Surrogate-model predictions

## 3C-SiC, vacancy-mediated Cl_Si (V_Si partner), q = -2
surrogate r2SCAN results
migration energy: 4.33 eV